Wherever a method is named below, the value is a machine-learned estimate of what it would give, not a calculation or measurement. Some random noise has been added.

If you need the full dissociation energy (cost of separating the cluster into a vacancy and individual dopants, all neutral) for a complex of one vacancy and two Sn and two Bi on adjoining lattice sites in diamond-cubic Ge (Fd-3m), ML-predicted HSE06 gives 4.08 eV.
Within ML-predicted HSE06, the trap binding energy (last interstitial only, all species neutral, positive if trapped) for one vanadium atom in an interstitial position added to a vacant site bordered by one Sn in substitutional positions in diamond cubic Si (Fd-3m) comes to 2.36 eV.
As for a complex of a nickel dopant on an aluminum site and a selenium dopant on an oxygen site (Ni_Al–Se_O) in alpha-alumina, the binding energy (positive = bound) for neutral pair from neutral constituents with ML-predicted HSE06 comes out at 1.6 eV.
For Y(0001) on β-YF3-type YF3(010) with H impurities at 8.1e14 cm⁻² where the two meet (remark: not checked against measurements), the film-substrate work of separation (including relaxation, with the impurity remaining on the surface where it is more stable) at the ML-predicted r²SCAN level of theory is 1.06 J/m^2.
Applied to a vacancy–Ru defect pair (v_{Si}–Ru_{Ge}) in zinc-blende SiGe (F-43m, cubic, an ordered alloy), ML-predicted HSE06 gives the pairing energy for neutral pair from neutral constituents (positive means attraction) as about 2.1 eV.
For the relaxed separation work (lower of the values for leaving the impurity on the film or on the substrate) for an interface holding C at a dose of 5.4e14 cm^-2 between Ni(001) and Ta-terminated TaN(0001) (ε-TaN type) (remark: this method has passed no lab check, and failed one on pairs that react), the ML-predicted r²SCAN+rVV10 value is 5.3 J/m^2.
Our ML-predicted r²SCAN estimate of the segregation energy (minimum dopant energy over interface sites minus its energy within the semiconductor) for a single Pd interstitial at the plane of contact between HfN and SiGe(110) (remark: an idealized interface) is about -1.40 eV.
The total vacancy-dopant binding energy for the As2C2V complex in Ge (remark: all defects neutral), according to ML-predicted HSE06, is 3.7 eV.
The pair binding energy (neutral defects, positive means attraction) for interstitial H complexed with interstitial Fe in monoclinic ZnGaInO₄ (P2/m, chemically ordered alloy), according to ML-predicted HSE06, is about 0.3 eV.
In the ML-predicted r²SCAN+rVV10 description of Pt(001) on scheelite-type SrMoO4(112) with 1.2e15 atoms/cm² of O where the two meet (remark: this method failed a lab check: a work of adhesion's change between two substrates), the relaxed work of separation is about 0.53 J/m^2.
For reference, the ML-predicted r²SCAN+rVV10 work of separation after relaxation for Cu(001) on FeSi-type CoSi(110) with Mn at 3/4 monolayer coverage where the two meet (remark: this method has passed no lab check, and failed one on pairs that react) is 3.9 J/m^2.
The binding energy (positive if they attract) (between neutral defects) obtained with ML-predicted HSE06 for a substitutional Cl impurity at the O site neighboring a substitutional Mo impurity at the Al site in corundum (aluminum(III) oxide) is 1.0 eV.
Based on ML-predicted HSE06, the full dissociation energy (cost of separating the cluster into a vacancy and individual dopants, all neutral) for the CSn2V complex in diamond-cubic Ge (Fd-3m) is estimated at 1.60 eV.
Note on an As–Fe defect pair (As_Mo–Feᵢ) in 2H-MoS₂: association energy (positive if bound) for neutral pair from neutral constituents with ML-predicted HSE06 is 2.41 eV.
System: Y occupying one W site paired with Y at a site normally held by W at nearest-neighbour distance in ML WS2; functional: ML-predicted HSE06; pair stabilization energy (energy saved by combining two neutral defects into a neutral complex): 0.8 eV.
